# Estimates from a network trained on simulations for real and hypothetical materials

tetragonal F4Li2Mg (P4_122) by ML-r2SCAN+rVV10 -> bulk modulus 70 GPa
triclinic Co16La8SrZr7 (P1) by ML-r2SCAN -> bulk modulus 70 GPa